Ba$_2$O$_{13}$Rh$_2$Ti$_4$ (C2/m); ML-DFT-HSE06; predicted minimum direct band gap 2.91 eV